Values estimated by a neural network (not first-principles results):

| crystal | functional | grain boundary segregation free energy [eV] |
|---|---|---|
| F in Al at 650 K | ML-r2SCAN | -0.74 |
| W with Ba in solid solution (600 K) | ML-r2SCAN | -3.08 |
| Pt in W at 600 K | ML-r2SCAN | -1.75 |
| Al in Ru at 550 K | ML-r2SCAN | -0.37 |
| Cu with Tl in solid solution (850 K) | ML-r2SCAN | -0.72 |
| H in Ru at 900 K | ML-r2SCAN | -0.48 |
| Cu with Y in solid solution (650 K) | ML-r2SCAN | -1.43 |
| Ni with Ge in solid solution (550 K) | ML-r2SCAN | -0.38 |
| Tl in hcp Co at 850 K | ML-r2SCAN | -0.81 |
| Cu with Rh in solid solution (550 K) | ML-r2SCAN | -0.13 |
| Co with B in solid solution (650 K) | ML-r2SCAN | -1.45 |
| Ga in hcp Co at 600 K | ML-r2SCAN | -0.17 |
| Cu with S in solid solution (500 K) | ML-r2SCAN | -1.00 |
| Pd with K in solid solution (550 K) | ML-r2SCAN | -0.98 |
| F in hcp Co at 800 K | ML-r2SCAN | -1.10 |
| Al with Y in solid solution (850 K) | ML-r2SCAN | -0.90 |
| Mo with I in solid solution (550 K) | ML-r2SCAN | -1.75 |
| Ir with Ca in solid solution (700 K) | ML-r2SCAN | -1.48 |
| Ag with Mn in solid solution (500 K) | ML-r2SCAN | -0.01 |
| Ta with Re in solid solution (900 K) | ML-r2SCAN | -0.13 |
| Se dissolved in Co (hcp) at 550 K | ML-r2SCAN | -0.72 |
| Ge in hcp Co at 800 K | ML-r2SCAN | -0.28 |
| Rh with Sb in solid solution (600 K) | ML-r2SCAN | -0.67 |
| Pt with Os in solid solution (400 K) | ML-r2SCAN | 0.00 |
| Ru with H in solid solution (700 K) | ML-r2SCAN | -0.49 |
| C in Ir at 750 K | ML-r2SCAN | -1.18 |
| N in hcp Co at 450 K | ML-r2SCAN | -0.56 |
| Mo with Sc in solid solution (850 K) | ML-r2SCAN | -0.48 |
| Al with Mn in solid solution (500 K) | ML-r2SCAN | -0.10 |
| Cu with Hf in solid solution (650 K) | ML-r2SCAN | -0.84 |
| Na in Al at 600 K | ML-r2SCAN | -0.79 |
| Au with Ir in solid solution (600 K) | ML-r2SCAN | -0.06 |